Surrogate-model predictions

With ML-predicted r²SCAN+rVV10, we obtain for Cmcm HfGe2(001) on Pnma HfSi(110) a work of separation of 2.3 J/m².
With ML-predicted r²SCAN+rVV10, we obtain for P3221 SiO2(01-11) on F-43m ZrCoBi(110) a work of separation of 1.7 J/m².
With ML-predicted r²SCAN+rVV10, we obtain for a film of YSi(010) on PdAs2(111) a work of separation of 2.7 J/m².
Calculations on a film of TaGe2(10-11) on MgAu(110) with ML-predicted r²SCAN+rVV10 yield a work of separation of 1.9 J/m².
With ML-predicted r²SCAN+rVV10, we obtain for a film of WN(10-10) on Tl(10-10) a work of separation of 0.9 J/m².
With ML-predicted r²SCAN+rVV10, we obtain for a film of YNi2(110) on Ba3MgNb2O9(11-20) (remark: this method failed a lab check: work of separation) a work of separation of 1.9 J/m².
With ML-predicted r²SCAN+rVV10, we obtain for Fddd TiGe2(111) on C2/m In2Ge2O7(010) (remark: this method failed a lab check: work of separation) a work of separation of 1.4 J/m².
With ML-predicted r²SCAN+rVV10, we obtain for Im-3m Ta(111) on P-3m1 MgI2(0001) (remark: this method failed a lab check: work of separation) a work of separation of 0.5 J/m².
With ML-predicted r²SCAN+rVV10, we obtain for a film of InBi(001) on MgPd(110) a work of separation of 1 J/m².
With ML-predicted r²SCAN+rVV10, we obtain for a film of YBO3(100) on ScPtSb(110) a work of separation of 1.6 J/m².
Calculations on a film of ThN(100) on Ir(111) with ML-predicted r²SCAN+rVV10 yield a work of separation of 3.7 J/m².
Calculations on a film of CdZnTe2(112) [zincblende (110)] on V2O5(001) with ML-predicted r²SCAN+rVV10 yield a work of separation of 0.5 J/m².
With ML-predicted r²SCAN+rVV10, we obtain for P63mc CdS(11-20) on C2/m In2Ge2O7(010) a work of separation of 0.9 J/m².
With ML-predicted r²SCAN+rVV10, we obtain for Im-3m Mo(110) on Pmmn RuB2(100) a work of separation of 5 J/m².
With ML-predicted r²SCAN+rVV10, we obtain for a film of Ir(100) on ZrTe5(010) a work of separation of 2 J/m².
Calculations on a film of Zr2Si(001) on LaSF(001) with ML-predicted r²SCAN+rVV10 (remark: this method failed a lab check: work of separation) yield a work of separation of 2.2 J/m².